{"compound": "Cs3Rb5(SH)4I4", "space_group": "R3m", "method": "ML-r2SCAN+rVV10", "electron effective mass m* [m₀]": 0.44}
{"compound": "Sr16Th3UTe24", "space_group": "P63/mmc", "method": "ML-r2SCAN+rVV10", "electron effective mass m* [m₀]": 3.1}
{"compound": "TlBiPa2O8", "space_group": "P-1", "method": "ML-r2SCAN", "electron effective mass m* [m₀]": 2.36}
{"compound": "ScHfTa2Nb2O3N7", "space_group": "Cm", "method": "ML-r2SCAN", "electron effective mass m* [m₀]": 0.80}
{"compound": "MgInO(PO4)", "space_group": "Pnnm", "method": "ML-r2SCAN+rVV10", "electron effective mass m* [m₀]": 0.44}
{"compound": "KNaTa2O6", "space_group": "R3", "method": "ML-r2SCAN+rVV10", "electron effective mass m* [m₀]": 0.73}
{"compound": "Li3BiSn2O8", "space_group": "P43212", "method": "ML-r2SCAN", "electron effective mass m* [m₀]": 0.50}
{"compound": "CdGa18P18S", "space_group": "P1", "method": "ML-r2SCAN", "electron effective mass m* [m₀]": 0.36}